All values below are estimates from a machine-learned model of what the named method would give, not calculations or measurements. Some random noise has been added.

The estimated HSE06 prediction for the defect-defect binding energy of the Nb_i defect immediately neighbouring one Cr atom in place of a host Zn atom in crystalline InGaZnO4, with Ga and Zn ordered in rows (remark: all defects neutral) is 1.2 eV.
For reference, the estimated HSE06 defect binding energy (pair and separate parts all uncharged, positive means bound) for In0.5Ga0.5As, with In and Ga in alternate (001) planes (the real alloy is mostly random) with Re occupying one In site sitting right next to the Be-on-In substitution is about 0.1 eV.
Using estimated HSE06, we find that the pair stabilization energy (energy saved by combining two neutral defects into a neutral complex) for W substituting for Si with a single Ag interstitial as its nearest neighbour in SiGe, ordered as zinc blende (the real alloy is random) is about 1.26 eV.
For the Mn_i defect where Er5Si3 meets SiGe(001) (remark: an idealized interface), we find the estimated r2SCAN dopant segregation energy (positive if the dopant prefers the semiconductor interior to every interface site) to be about -1.98 eV.
The estimated HSE06 prediction for the pair binding energy (neutral charge states, negative if unbound) of the nearest-neighbour configuration of H substituting for C and a single Pt interstitial in SiC (P63mc) is 7.1 eV.
System: a single Cr interstitial and one H atom in place of a host O atom in adjacent positions in the polar orthorhombic HfO2 lattice (remark: all defects neutral); functional: estimated HSE06; pairwise binding energy: about 3.3 eV.
